Calculated results with some random noise added

- Hf0.5Zr0.5O2 in hafnia's polar orthorhombic form, with Hf and Zr in alternate (001) planes, nearest-neighbour configuration of one Al atom in place of a host Hf atom and C on the O sublattice: approximate HSE06 (remark: the host may rearrange around Al_Hf–C_O(+5); Al_Hf–C_O(+5) may not be converged) ε(+5/+3) measured down from the conduction band edge 3 eV